Estimates from a network trained on simulations for real and hypothetical materials (not simulated directly):

crystal	symmetry	theory	shear modulus [GPa]
Ga4HfSc	No. 191	ML-PBEsol	60